Provenance: each value below was estimated by a machine-learned model emulating the named method, and none was calculated or measured. Some random noise has been added.

In ML-HSE06, the complex binding energy (sum of the two neutral formation energies minus that of the neutral pair) associated with the Mg_Zr substitutional defect next to Co occupying one Zr site in HfZrO4 is about 0.52 eV.
For the binding energy (drop in energy from two distant neutral defects to one neutral pair) of the Si vacancy directly beside Li occupying one Si site in 4H-SiC, ML-HSE06 yields 2.48 eV.
The defect binding energy (pair and separate parts all uncharged, positive means bound) for the Fe interstitial directly beside one Ga atom in place of a host Sn atom in SnO (P4/nmm), according to ML-HSE06, is 1.61 eV.
Based on ML-HSE06, the defect-pair binding energy (all species neutral, positive for attraction) for the 1NN complex of Au substituting for In with Sb occupying one Ga site in In0.5Ga0.5As, with In and Ga in alternate (001) planes (the real alloy is mostly random) is estimated at 1.19 eV.
For the defect-pair binding energy for Cl at an interstitial site directly beside an interstitial Ru atom in zircon, ZrSiO4 (remark: all defects neutral), the ML-HSE06 value is 4.4 eV.
Going by ML-HSE06, the pair dissociation energy (energy needed to split the neutral pair into isolated neutral defects) for the nearest-neighbour pair of interstitial vanadium and Si substituting for Hf in HfO2 (P21/c) should be 2.18 eV.
Our ML-HSE06 estimate of the binding energy (neutral pair relative to its separate neutral parts, positive if bound) for the 1NN complex of Na occupying one Al site with a single As vacancy in zinc-blende AlAs is about 3.3 eV.
Evaluating the defect binding energy (pair and separate parts all uncharged, positive means bound) for the 1NN complex of a single Sb atom replacing O with Se occupying one O site in ZrSiO4 with ML-HSE06 gives 1.1 eV.
The ML-HSE06 value of the binding energy (separated minus paired, all defects neutral) for a pair of adjacent defects in monoclinic HfO2 comprising interstitial Cu and Bi substituting for O is 2.76 eV.
For wurtzite GaN with one Mo atom in place of a host Ga atom sitting right next to an extra Ta atom between lattice sites, we find the ML-HSE06 binding energy (cost of moving the two defects far apart, all species neutral) to be 1.57 eV.
